1. PbSi4O9 [P321], N incorporated on the O sublattice: ML-r2SCAN with HSE06 band edges (remark: further charges may be stable) transition level above valence band (0/-1) 1.9 eV
2. amorphous K51Y27Ta22 oxynitride with 38% N: ML-r²SCAN (remark: a learned potential made the glass) static dielectric constant 14